Estimates, from a fitted model

# ML-estimated characteristic Debye temperature [kelvin]; ML-estimated thermal conductivity [W m⁻¹ K⁻¹]; ML-estimated fusion temperature [kelvins]; ML-estimated formation enthalpy [eV/atom]; ML-estimated elastic modulus E [GPa]
GaCu(CsO)4: 175 0.67 1000 -1.6 34.1
Tl0.7Ge0.3Se0.6Te0.4: 124 0.299 760 -0.35 23.2
LaSr0.6Ba0.4NiO4: 374 3.18 1800 -2.7 155
VMo: 404 99 2400 -0.12 198
Si2PtW2C (P4/mmm): 326 12.9 1900 -0.23 265
LiCuSe: 303 2.00 1300 -0.8 75
Cd1.6Yb0.4: 184 35.3 880 -0.27 60
CeFe4Ge12: 376 2.79 1200 -0.22 171
Gd3Pd6Ge5: 263 17.6 1600 -0.9 115
germanium monoxide (GeO): 380 6.4 1000 -1.4 74
TmNaH: 241 23.3 960 -0.30 45.5
La3Al5O12 (Ia-3d): 611 8.3 2200 -3.6 233
Pd0.8125Ag0.2Fe0.975Te1.0125: 191 5.4 1100 -0.24 61
Fe0.83Co0.17: 447 78 1700 -0.03 204
NbP2Ru3: 407 8.4 1800 -0.67 287
SrSnB: 279 13.0 1400 -0.44 93
GdBiB2: 276 11.7 1800 -0.47 127
Li0.09Mg0.21TaCr2: 412 20.2 2000 0.00 226
Ti0.69W0.31: 265 15.9 2000 -0.02 112
BaBi2Cr2: 172 7.6 1300 -0.35 50
Cl3NiTbO6: 269 2.22 850 -1.3 51
O4GaCa2: 492 4.17 1800 -2.8 134
Ag12Sb4Se13: 114 0.248 750 -0.19 17.9
Ga0.75Si0.25 (Fd-3m, cubic): 302 30.6 540 -0.04 85